Estimates, from a fitted model

# ML-estimated atomic volume [Å³/atom]; ML-estimated bulk modulus [GPa]
SmTi₆N₉, 10.64 230
RbNaTaOF₅, 16.29 29
Na₂S₂SeO₆, 14.82 26
Y₀.₉₅Ce₀.₀₅NiGe₃, 17.87 100
RbLiSe, 26.6 24
monoclinic Sr₂GaBrN₂ (P2₁/m, no. 11), 20.8 61
Ba₃Bi₂C₅O₁₅F₂, 13.34 64
Pr₂Mo₃H₂S₂O₁₇, 13.22 60
BaAsH₄O₅F, 11.70 38
tetragonal DySbO₄ (I4₁/amd, no. 141), 13.44 150
NaSnAlO₄, 11.89 110
NaO₆VW, 13.06 65
Dy₃Co₂Sn₂, 21.6 80
tetragonal LaTaPO (P4/nmm, no. 129), 18.01 130
Sr₃Al₂Ga₂, 28.8 38
La₄N₂Se₃, 25.0 63
F₂AsCl₂, 22.2 10
Rb₃Tb₁₀Ge₄Cl₂₁, 28.1 30
KGe₃Au₃, 21.4 63
Sr₃Ga₇Pd₂, 21.2 64
InFe7S6Br5, 22.4 24
Sm₂MoW₂O₁₀, 12.68 140
FePH₄NO₄Cl, 10.91 37
NiGeF₆, 11.79 33